Learned estimates of DFT results (not simulated directly).

Within ML-r2SCAN+rVV10 with HSE06 band edges, I-42m Cu2HgSiTe4(001) covered by Fm-3m Ir(111) (remark: this method failed a lab check) is found to have a ΦBn of 0.28 eV. R-3m Sr3V2O8(01-15) covered by P6_3/mmc La(0001) was studied in ML-r2SCAN+rVV10 with HSE06 band edges (remark: this method failed a lab check), where its ΦBn equals 0.49 eV. Within ML-r2SCAN+rVV10 with HSE06 band edges, F-43m CdSe(110) covered by Fm-3m Ni(111) (remark: this method failed a lab check) is found to have a ΦBn of -0.32 eV. F-43m CdS(111)A covered by P4/mmm FePt(001) was studied in ML-r2SCAN+rVV10 with HSE06 band edges (remark: this method failed a lab check), where its ΦBn equals 0.40 eV. I4/mcm Hf2Si(211) on P3121 AlPO4(0001) was studied in ML-r2SCAN+rVV10 with HSE06 band edges (remark: this method failed a lab check), where its ΦBn equals 2.58 eV. Within ML-r2SCAN+rVV10 with HSE06 band edges, P63/mmc Hf2S(0001) on Pmc21 AlInN2(010) [wurtzite (10-10)] (remark: this method failed a lab check) is found to have a ΦBn of 0.36 eV. Within ML-r2SCAN+rVV10 with HSE06 band edges, P3_121 AlAsO4(01-12) covered by P-6m2 ZrTe(11-20) (remark: this method failed a lab check) is found to have a ΦBn of 1.15 eV. Within ML-r2SCAN+rVV10 with HSE06 band edges, I4/mcm TiSb2(112) on I4/mcm KInTe2(211) (remark: this method failed a lab check) is found to have a ΦBn of 0.45 eV. R-3m NaRhO2(10-14) covered by Pm-3m Ti3AlN(100) was studied in ML-r2SCAN+rVV10 with HSE06 band edges (remark: this method failed a lab check), where its ΦBn equals 1.43 eV. Within ML-r2SCAN+rVV10 with HSE06 band edges, P-3m1 La2O3(01-11) covered by P6_3/mmc WB2(0001), lattice match 2 (remark: this method failed a lab check) is found to have a ΦBn of 1.54 eV. C2/c Al2Ge2O7(11-1) covered by Pm-3n W(110), lattice match 2 was studied in ML-r2SCAN+rVV10 with HSE06 band edges (remark: this method failed a lab check), where its ΦBn equals 1.08 eV. Within ML-r2SCAN+rVV10 with HSE06 band edges, Pm-3m TmAu(110) on Fm-3m CaTe(100) (remark: this method failed a lab check; 4f levels left out) is found to have a ΦBn of 0.36 eV. Within ML-r2SCAN+rVV10 with HSE06 band edges, Fm-3m TaC(100) on P63mc BeO(11-20) (remark: this method failed a lab check) is found to have a ΦBn of 4.62 eV. Ccce AuSn4(010) on P-4m2 HgCdTe2(001) [zincblende (100)] was studied in ML-r2SCAN+rVV10 with HSE06 band edges (remark: this method failed a lab check), where its ΦBn equals -0.15 eV. F-43m NbRuSb(110) covered by P4/mmm SrNb4O6(001) was studied in ML-r2SCAN+rVV10 with HSE06 band edges (remark: this method failed a lab check), where its ΦBn equals 0.44 eV. Pm-3m BaZrO3(100) covered by Pm-3m MgAu(100), lattice match 2 was studied in ML-r2SCAN+rVV10 with HSE06 band edges (remark: this method failed a lab check), where its ΦBn equals 0.41 eV.